Machine-learning estimates, not calculations

| crystal | space group | system | theory | remark | result |
|---|---|---|---|---|---|
| monoclinic gallia | - | Br incorporated on the O sublattice paired with S incorporated on the O sublattice | ML-predicted HSE06 | shallow levels aren't counted | transition level below conduction band (+5/+3) 3.25 eV |
| HfZrO4 | Pc | Ga on Hf's site next to Ti on Zr's site, an ordered alloy | ML-predicted HSE06 | - | binding energy (positive if they attract) (Ga_Hf(+1) + Ti_Zr(+1) → Ga_Hf–Ti_Zr(+2)) 0.2 eV |
| baddeleyite (zirconium oxide) | - | W incorporated on the Zr sublattice paired with an interstitial Cu atom | estimated HSE06 | - | binding energy (positive if they attract) (W_Zr(-1) + Cu_i(-1) + e⁻ → W_Zr–Cu_i(-3)) 0.58 eV |
| cubic indium sesquioxide | - | Be incorporated on the In sublattice paired with Ga incorporated on the In sublattice | surrogate HSE06 | - | binding energy (positive if they attract) (Be_In(0) + Ga_In(0) → Be_In–Ga_In(0)) 0.12 eV |
| molybdenite (molybdenum(IV) sulfide) | P6_3/mmc, #194 | Ag incorporated on the Mo sublattice paired with Zn incorporated on the Mo sublattice | estimated HSE06 | - | binding energy (positive if they attract) (Ag_Mo(-1) + Zn_Mo(-2) → Ag_Mo–Zn_Mo(-3)) 0.11 eV |
| α-aluminium oxide | - | Cd incorporated on the Al sublattice paired with Y incorporated on the Al sublattice | ML-HSE06 | shallow levels aren't counted | transition level above valence band (0/-1) 1.23 eV |
| carborundum | P6_3mc, #186 | Ca hopping between interstitial positions, 4H, +2 charge state | surrogate r2SCAN | - | migration barrier 2.38 eV |
| hafnium dioxide | Pca2_1, #29 | N hopping between interstitial positions, polar orthorhombic, -3 charge state | ML-predicted HSE06 | - | migration barrier 1.28 eV |
| yttrium oxide fluoride | R-3m, #166 | Ti hopping between interstitial positions, rhombohedral, +4 charge state | estimated r2SCAN | - | migration barrier 2.19 eV |
| boron nitride | P6_3/mmc, #194 | Pd hopping between interstitial positions, hexagonal, +1 charge state | ML-estimated r2SCAN | - | migration barrier 0.2 eV |
| low quartz (silicon(IV) oxide) | - | F incorporated on the O sublattice paired with S incorporated on the O sublattice | ML-HSE06 | shallow levels aren't counted | transition level below conduction band (+1/-1) 2.67 eV |
| hexagonal lanthanum(III) oxide | - | C incorporated on the La sublattice paired with C incorporated on the La sublattice | ML-HSE06 | - | binding energy (positive if they attract) (C_La(+1) + C_La(+2) → C_La–C_La(+3)) 1.28 eV |
| zinc telluride | F-43m, #216 | Al incorporated on the Zn sublattice paired with an interstitial Na atom | ML-estimated HSE06 | shallow levels aren't counted | transition level above valence band (+2/0) 2.14 eV |
| periclase (magnesium monoxide) | - | S incorporated on the O sublattice paired with interstitial O | ML-estimated HSE06 | shallow levels aren't counted | transition level above valence band (0/-2) 4.57 eV |
| wurtzite gallium mononitride | - | C incorporated on the Ga sublattice paired with interstitial Ga | estimated HSE06 | - | binding energy (positive if they attract) (C_Ga(+1) + Ga_i(+1) + e⁻ → C_Ga–Ga_i(+1)) 3.98 eV |
| 2H-tungsten(IV) sulfide | P6_3/mmc, #194 | Mn incorporated on the W sublattice paired with an interstitial Ni atom | surrogate HSE06 | shallow levels aren't counted | transition level above valence band (+1/0) 0.59 eV |